Machine-learning estimates, not calculations

Crystal; Symmetry; Case; Theory; Remark; Result
4H-SiC; -; single S atom replacing Si and substitutional Te on the Si site on neighbouring sites; ML-predicted HSE06; shallow levels aren't counted; +4/+3 level relative to the VBM 0.72 eV
monoclinic HfO2; P21/c; Mn on Hf's site next to interstitial O; surrogate HSE06; shallow levels aren't counted; location of ε(0/-1) above the valence band edge 1.84 eV